Rough figures, taken from calculations and perturbed at random.

With the approximate r2SCAN with HSE06 band edges functional, the Schottky barrier to the valence band for MnSb in contact with diamond(110) (remark: this method failed its lab check) works out to about 0.85 eV.
For an orthorhombic Ta<sub>5</sub>B<sub>6</sub>(010)/tetragonal InGaSb<sub>2</sub>(001) [zincblende (100)] stack (remark: this method failed a lab check: a barrier's change between two metals on one substrate), the Schottky barrier to the valence band at the approximate r2SCAN+rVV10 with HSE06 band edges level of theory is about 0.29 eV.
For CrB in contact with 3C-SiC(100) (remark: this method failed its lab check), we find the approximate r2SCAN with HSE06 band edges Schottky barrier to the valence band to be about 2.04 eV.
According to approximate r2SCAN with HSE06 band edges, the Schottky barrier to the valence band for Pd in contact with Si(111) equals 0.29 eV.
This section concerns a-Si<sub>0.9</sub>Mg<sub>0.1</sub>O<sub>1.9</sub>/single-layer MoS<sub>2</sub> (remark: a learned potential made the glass; this method failed its lab check), whose hole tunneling barrier in approximate r2SCAN with hybrid band edges is about 3.75 eV.
For the hole tunneling barrier for a-Y<sub>0.7</sub>Ti<sub>0.3</sub>O<sub>1.65</sub>/4H-SiC (remark: a learned potential made the glass), the approximate r2SCAN with hybrid band edges value is 2.37 eV.
